Estimated by a model fitted to DFT

ML-predicted hybrid DFT (HSE06) run on monoclinic zirconium(IV) oxide, Fe–Se complex (Fe_Zr–Se_O) (remark: shallow levels aren't counted) finished: transition level ε(+1/−1) measured from the VBM = 2.05 eV
estimated hybrid DFT (HSE06) run on wurtzite GaN (P63mc), K on Ga's site next to a vacancy of Ga (remark: shallow levels aren't counted) finished: transition level ε(0/−1) measured from the VBM = 1.58 eV
ML-hybrid DFT (HSE06) run on diamond cubic elemental silicon, Fe–Mn complex (Fe_i–Mn_i) (remark: shallow levels aren't counted) finished: transition level ε(+2/+1) measured from the VBM = 0.34 eV
ML-estimated hybrid DFT (HSE06) run on wurtzite aluminium nitride, La–Zn complex (La_Al–Zn_Al) (remark: shallow levels aren't counted) finished: transition level ε(0/−1) measured from the VBM = 1.31 eV
surrogate DFT (r2SCAN) run on Au (Fm-3m), Zr migration by the vacancy mechanism, fcc, on Au's site, paired with a vacancy of Au finished: migration barrier = 1.03 eV
surrogate hybrid DFT (HSE06) run on α-quartz silicon(IV) oxide, As–N complex (As_O–N_O) (remark: shallow levels aren't counted) finished: transition level ε(+1/0) measured from the VBM = 2.87 eV
surrogate hybrid DFT (HSE06) run on CaF2 (Fm-3m), I on F's site next to a vacancy of Ca finished: binding energy ((I_F-V_Ca)⁰ from I_F⁺² + V_Ca⁻², positive means attraction) = 4.32 eV
estimated DFT (r2SCAN) run on ZnS (F-43m), Sn migration by the vacancy mechanism, zinc-blende, on Zn's site, paired with a vacancy of Zn, charge 0 finished: migration barrier = 1.61 eV
ML-DFT (r2SCAN) run on cubic zirconium(III) nitride (Fm-3m), migration of the Fe_N–V_N pair, rock-salt finished: migration barrier = 4.25 eV
ML-predicted DFT (r2SCAN) run on tetragonal germanium(IV) oxide (P42/mnm), interstitial Mo (Mo_i) diffusion, rutile, q=+3 finished: migration barrier = 2.15 eV
ML-hybrid DFT (HSE06) run on C-type scandium sesquioxide, As–Ni complex (As_O–Ni_i) (remark: shallow levels aren't counted) finished: transition level ε(+3/+2) measured from the VBM = 1.94 eV
surrogate hybrid DFT (HSE06) run on rutile tin(IV) oxide (P42/mnm), Mn–Li complex (Mn_Sn–Li_i) finished: binding energy (neutral pair from neutral constituents, positive means attraction) = 1.13 eV
ML-predicted hybrid DFT (HSE06) run on monoclinic ordered Hf0.5Zr0.5O2 (Pc), Li–Mg complex (Li_Zr–Mg_Zr), alloy in an ordered configuration finished: binding energy (Fermi level at the host's own trapped hole's level, positive means attraction) = 1.21 eV
surrogate hybrid DFT (HSE06) run on cubic Y2O3 (Ia-3), Ge on Y's site next to interstitial C (remark: shallow levels aren't counted) finished: transition level ε(+1/0) measured from the VBM = 3.47 eV
ML-hybrid DFT (HSE06) run on cubic red copper oxide (Pn-3m), interstitial W (W_i) diffusion, cuprite, q=+3 finished: migration barrier = 1.49 eV
estimated hybrid DFT (HSE06) run on ZB indium monophosphide, Ge–O complex (Ge_In–O_P) (remark: shallow levels aren't counted) finished: transition level ε(+2/+1) measured from the VBM = 0.68 eV